Within ML-r2SCAN+rVV10, the Ti(0001)/single-layer antimonene junction is found to have a work per unit area to rigidly separate the interface of 2.21 J/m2.

triclinic C24H26N4O4 [P-1] was studied in ML-hybrid DFT (HSE06) (remark: without LO-TO splitting), where its highest phonon wavenumber at q = 0 (without LO–TO splitting) equals 3251 cm-1.

Fe on Ga's site in ZnGa4As4S [R3m] was studied in ML-DD-RSH-CAM (remark: further charges may be stable), where its (0/+) defect level above the top of the valence band equals 0.01 eV.

monoclinic Nb2O7P [C2/c] was studied in ML-r2SCAN+rVV10, where its formation energy per atom equals -2.68 eV per atom.

Within ML-HSE06 with spin–orbit coupling, In0.375Ga0.625As0.8125Sb0.1875/In0.6875Al0.3125As on InP(001) (remark: this method failed a lab check) is found to have a valence band offset (first layer relative to the second layer) of 0.33 eV.

Within ML-DFT (r2SCAN), monoclinic AuSe3Tl3 (011) [P21/m] is found to have a valence band maximum below the vacuum level of 4.65 eV.

amorphous SiO2/HfO2 with an oxide layer of 75% Y and 25% Mg was studied in ML-DFT (r2SCAN) (remark: a learned potential made the glass; this method failed a lab check; the HfO2 is largely crystalline), where its V_th shift equals -0.390 V.

orthorhombic Al2La3Si2 [Immm] was studied in ML-DFT (r2SCAN), where its formation energy per atom equals -0.69 eV per atom.

Within ML-DFT (r2SCAN), cubic BaBeGe [P213] is found to have an effective mass of holes of 0.48 m_e.

Within ML-BEEF-vdW, on RPBE's structures, the (110) surface of CeAl3 [Pm-3m] is found to have a BEEF-vdW nitrogen adsorption energy E_ads of -1.39 eV.

Within ML-r2SCAN+rVV10, amorphous Mg43Se35Te22 (remark: a learned potential made the glass) is found to have a mass per unit volume of 4.19 g/cm³.

fcc Rh(100)/monoclinic Ba2ZnO3(001) was studied in ML-r2SCAN+rVV10 with HSE06 band edges (remark: this method failed a lab check), where its n-type barrier height equals 2.06 eV.

rhombohedral Bi8Te9 [R-3m] was studied in ML-r2SCAN+rVV10, where its modulus of rigidity equals 19.4 GPa.

YAuGa [P63/mmc] was studied in ML-DFT (LDA), where its modulus of rigidity equals 48.5 GPa.

Pnma Sr2Ge(001) on Pnma Nd2S3(100) was studied in ML-r2SCAN+rVV10 with HSE06 band edges (remark: 4f levels left out), where its valence band offset (film relative to the substrate) equals 1.69 eV.

Within ML-DFT (r2SCAN), hexagonal Ba5Mg18Si13 [P-62m] is found to have a compression modulus of 53 GPa.